Neither calculated nor measured, every value below is a machine-learned model's estimate of what the named method would find. Some random noise has been added.

Checked the ML-estimated HSE06 binding energy (neutral pair relative to its separate neutral parts, positive if bound) for Se on the O sublattice immediately neighbouring the O vacancy in rock-salt MgO and got 0.2 eV.
Method: ML-estimated HSE06; property: binding energy (energy released when two neutral defects form a neutral pair); structure: an extra Zr atom between lattice sites with the F interstitial as its nearest neighbour in wurtzite GaN; value: about 4.27 eV.
Modelling an interface holding H impurities at 4.4e14 cm⁻² between CuAu(101) and rutile-type SnO2(101) (remark: not checked against measurements) with ML-estimated r2SCAN, one finds that the work of adhesion (energy per area to part the interface into relaxed surfaces, leaving the impurity where the energy is lower) is about 0.65 J/m².
The film-substrate work of separation (including relaxation, with the impurity remaining on the surface where it is more stable) that ML-estimated r2SCAN assigns to a film of Al(111) on ε-TaN-type TaN(11-20) with 1.2e15 C atoms per square centimetre at the interface (remark: not checked against measurements) is 1.2 J/m².
If ML-estimated r2SCAN is used for a substitutional Zn atom located at the Si(001)/BaGe boundary (remark: an idealized interface), the resulting interfacial segregation energy is about -1.71 eV.
Evaluating the binding energy (separated minus paired, all defects neutral) for rutile SnO2 containing a single Cu atom replacing Sn and the V_Sn defect as nearest neighbours with ML-estimated HSE06 gives 0.4 eV.
ML-estimated HSE06 predicts the neutral-pair binding energy for the Cl-on-S substitution adjacent to Co occupying one W site in bulk 2H-WS2 to be 2.50 eV.
Method: ML-estimated HSE06; property: pairing energy (isolated neutral defects minus neutral pair, positive if bound); structure: the Ca-on-Sn substitution and Bi substituting for O on neighbouring sites in SnO2; value: 4.0 eV.
System: the W_i defect at the boundary between Si(110) and a film of Ti (hcp) (remark: an idealized interface); functional: ML-estimated r2SCAN; segregation energy per dopant atom: about -2.94 eV.
For the Sb_Se substitutional defect adjacent to a vacancy on the W sublattice in bulk 2H-WSe2, the binding energy (neutral pair relative to its separate neutral parts, positive if bound) at the ML-estimated HSE06 level of theory is about 1.2 eV.
This section concerns the first-neighbour pair formed by Sn on the Ge sublattice and Sc substituting for Si in SiGe (F-43m), whose binding energy (cost of moving the two defects far apart, all species neutral) in ML-estimated HSE06 is 0.4 eV.
The ML-estimated r2SCAN+rVV10 prediction for the separation energy per unit area (after relaxation, impurity kept on the side that minimizes the energy) of Co(0001) deposited over an amount of Mn equivalent to 0.58 ML on Ti-ended tetragonal perovskite-type PbTiO3(100) (remark: this method failed a lab check: a work of adhesion's change between two substrates) is 2.2 J/m2.
With ML-estimated r2SCAN, the film-substrate work of separation (including relaxation, with the impurity remaining on the surface where it is more stable) for Cu(001) on ZrN(001) (rock salt structure) with 0.62 ML of C where the two meet (remark: not checked against measurements) is 1.24 J/m².
For MoS2 (P63/mmc) containing one F atom in place of a host S atom and Mg substituting for Mo as nearest neighbours, we find the ML-estimated HSE06 pair stabilization energy (energy saved by combining two neutral defects into a neutral complex) to be 1.89 eV.
If you need the binding energy (cost of moving the two defects far apart, all species neutral) for one Pd atom in an interstitial position directly beside a single Nb atom replacing Ge in germanium, ML-estimated HSE06 gives 1.0 eV.
The ML-estimated HSE06 sequential binding energy (energy with which the preformed neutral cluster holds one further neutral interstitial) for interstitial Cl held at a cluster of one Mg substituted next to a vacancy in Si is 3.1 eV.
Checked the ML-estimated HSE06 binding energy (separated minus paired, all defects neutral) for a single Cu atom replacing Ge as a nearest neighbour of one Br atom in place of a host Ge atom in germanium and got 2.2 eV.
The predicted work of separation after relaxation for Sn(100) on NbO(110) (niobium monoxide structure) with B at 8.0 atoms per nm² where the two meet (remark: this method has passed no lab check, and failed one on pairs that react), using ML-estimated r2SCAN+rVV10, is 1.72 J/m2.
